Calculated results with some random noise added

monoclinic hafnium oxide [P2₁/c], Y_Hf-Vac_O pair by approximate HSE => pairing energy ((Y_Hf-Vac_O)⁺ from Y_Hf⁻ + Vac_O²⁺, energy released on pairing) 0.43 eV
alpha-Al2O3 [R-3c], La on Al's site next to Ti on Al's site by approximate HSE => pairing energy (Fermi level at the conduction band minimum, energy released on pairing) 0.27 eV